Machine-learning estimates, not calculations

Crystal  Method  Remark  Work of separation [J/m²]
β′-TaRu(101) on rock-salt KI(110)  ML-estimated r2SCAN+rVV10  this method failed a lab check: work of separation  0.61
cubic BaSe(100) on orthorhombic GeS(001)  ML-estimated r2SCAN+rVV10  -  0.32
cubic RbF(100) on fluorite CaF2(110)  ML-estimated r2SCAN+rVV10  -  0.45
cubic PdCu3(100) on cubic ZrB12(100)  ML-estimated r2SCAN+rVV10  -  3.8
orthorhombic SrRuO3(010) on orthorhombic Cu3Sn(001)  ML-estimated r2SCAN+rVV10  -  1.7
orthorhombic PtGe(001) on tetragonal ZnSnP2(100)  ML-estimated r2SCAN+rVV10  this method failed a lab check: work of separation  1.42
cubic TaC(100) on cubic V3Si(100)  ML-estimated r2SCAN+rVV10  -  2.99
tetragonal MgF2(110) on cubic ScNiBi(110)  ML-estimated r2SCAN+rVV10  -  1.07
CaCu5-type ThIr5(10-10) on orthorhombic CuSbS2(001)  ML-estimated r2SCAN+rVV10  this method failed a lab check: work of separation  2.43
bcc W(100) on cubic CsCl(100)  ML-estimated r2SCAN+rVV10  this method failed a lab check: work of separation  0.79
cubic BAs(110) on hexagonal BaAgSb(0001)  ML-estimated r2SCAN+rVV10  -  0.59
c-BN(110) on rock-salt TbN(100)  ML-estimated r2SCAN+rVV10  -  1.15